rhombohedral Ba<sub>2</sub>Pd<sub>6</sub>AsP (space group R-3m, rhombohedral)
functional: ML-r2SCAN meta-GGA
bulk modulus: 97 GPa

rhombohedral Mg<sub>3</sub>Bi<sub>2</sub> (space group R-3, rhombohedral), Mg<sub>i</sub> diffusion, ion charge: 2, path: the easiest
functional: ML-r²SCAN on a learned potential's paths
migration barrier: 0.6 eV

amorphous SiBaMgO<sub>x</sub>N<sub>y</sub> (Si:Ba:Mg = 75:14:11, O:N = 41:59)
functional: ML-r²SCAN+rVV10
remark: a learned potential made the glass
formation energy: -1.9 eV/atom

Imma BaAg2(011) on Fm-3m MgS(100)
functional: ML-r²SCAN+rVV10 with HSE06 band edges
remark: this method failed a lab check
electron barrier: 0.8 eV

tetragonal La<sub>3</sub>Pd<sub>7</sub>Ga<sub>2</sub> (space group I4/mmm, tetragonal)
functional: ML-r2SCAN meta-GGA
plasma frequency: 3.4 eV

Pd2Se (space group I41/amd)
functional: ML-r²SCAN+rVV10
estimated band gap: 0.0 eV

triclinic SnH<sub>34</sub>C<sub>27</sub>NCl<sub>4</sub> (space group P-1, triclinic)
functional: ML-r²SCAN+rVV10
mean electron mass: 5 m_e

Mg5In7AgGeS18 (space group Cmc21), (041) surface
functional: ML-r2SCAN meta-GGA
surface energy: 0.5 J/m2

a-Nb<sub>2</sub>O<sub>5</sub> gate dielectric on single-layer MoSe<sub>2</sub>
functional: ML-r²SCAN with hybrid band edges
remark: a learned potential made the glass; this method failed a lab check
electron barrier: -0.1 eV

rhombohedral PdCoO<sub>2</sub>(0001) deposited on hexagonal MoS<sub>2</sub>(0001)
functional: ML-r²SCAN+rVV10 with HSE06 band edges
remark: this method failed a lab check
electron barrier: 0.6 eV

tetragonal MnAl (space group P4/mmm, tetragonal)
functional: ML-r2SCAN meta-GGA
mean linear thermal expansion at 300 K: 14 ppm/K

monoclinic Ba<sub>2</sub>PbNpO<sub>6</sub> (space group C2/m, monoclinic)
functional: ML-r2SCAN meta-GGA
static permittivity: 30

monoclinic Fe<sub>3</sub>BaS<sub>2</sub>O<sub>4</sub>F<sub>12</sub> (space group Cm, monoclinic)
functional: ML-HSE06 hybrid DFT
estimated band gap: 3.5 eV

cubic LaH<sub>2</sub>(111) deposited on tetragonal PbTiO<sub>3</sub>(100)
functional: ML-r²SCAN+rVV10 with HSE06 band edges
remark: this method failed a lab check
electron barrier: 0.1 eV

CoAl(110)/X1 oxyorthosilicate-type La<sub>2</sub>SiO<sub>5</sub>(−101) interface
functional: ML-r²SCAN+rVV10 with HSE06 band edges
electron barrier: 2.7 eV

monoclinic Ba<sub>2</sub>CuGaS<sub>4</sub> (space group P2<sub>1</sub>/m, monoclinic)
functional: ML-HSE06 hybrid DFT
electronic permittivity: 5.3

tetragonal Pt<sub>7</sub>ZnSi<sub>2</sub> (space group I4/mmm, tetragonal), (116) face
functional: ML-BEEF-vdW, on RPBE's structures
adsorption energy of OOH by BEEF-vdW: 3.2 eV

Ba8Ca3Np3GeO21 (space group R32)
functional: ML-r2SCAN meta-GGA
hole mass: 40 m_e

ScSb(PO4)2 (space group P21/m)
functional: ML-r²SCAN+U
hole mass: 3 m_e

monoclinic Zr<sub>6</sub>Zn<sub>5</sub>Ge<sub>2</sub>P<sub>3</sub>N<sub>7</sub> (space group P2<sub>1</sub>/m, monoclinic)
functional: ML-r2SCAN meta-GGA
plasma frequency: 2.4 eV

trigonal Na<sub>6</sub>Mn<sub>3</sub>Cl<sub>14</sub> (space group P3, trigonal)
functional: ML-r²SCAN+U+rVV10
mean electron mass: 22 m_e

triclinic AgInAsO<sub>5</sub> (space group P-1, triclinic)
functional: ML-r²SCAN+rVV10
remark: without LO-TO splitting
top optical phonon: 829 cm-1

orthorhombic Na<sub>3</sub>AgO<sub>2</sub> (space group Ibam, orthorhombic), Sn substituting for Na (Sn<sub>Na</sub>)
functional: ML-DD-RSH-CAM
remark: further charges may be stable
transition level above valence band (+1/0): 3.0 eV

tetragonal TiSb<sub>2</sub>(101) on tetragonal KAlF<sub>4</sub>(001)
functional: ML-r²SCAN+rVV10
remark: this method failed a lab check
work of separation: 0.2 J/m²

CsKW2O6 (space group Fm-3m), neutral O vacancy, O-rich
functional: ML-r2SCAN meta-GGA
defect formation energy: 6.3 eV

monoclinic LiBi<sub>2</sub>Sn<sub>2</sub> (space group C2/m, monoclinic)
functional: ML-r²SCAN+rVV10
plasma frequency: 5.1 eV

cubic Nd<sub>2</sub>Ru<sub>2</sub>S<sub>7</sub> (space group Fd-3m, cubic), paired Nd-on-Ru and Ru-on-Nd antisites, charge: 0
functional: ML-r2SCAN meta-GGA
energy to exchange two nearby atoms: 2.9 eV

orthorhombic BaNa<sub>2</sub>SiO<sub>4</sub> (space group I222, orthorhombic)
functional: ML-r2SCAN meta-GGA
mean electron mass: 0.5 m_e

orthorhombic Ag<sub>2</sub>CdSiS<sub>4</sub> (space group Pmn2<sub>1</sub>, orthorhombic), Ag antisite on the Si site (Ag<sub>Si</sub>)
functional: ML-HSE06 hybrid DFT
remark: further charges may be stable
transition level above valence band (0/-1): 0.6 eV

amorphous In<sub>8</sub>S<sub>79</sub>Sb<sub>8</sub>Se<sub>5</sub>
functional: ML-r²SCAN+rVV10
remark: a learned potential made the glass
density: 3.0 g/cm³

MgTa7O12 (space group R3), (11-20) surface
functional: ML-r2SCAN meta-GGA
surface energy: 1.2 J/m2

C12H8N2O7S (space group Cc)
functional: ML-r²SCAN+rVV10
hole mass: 10 m_e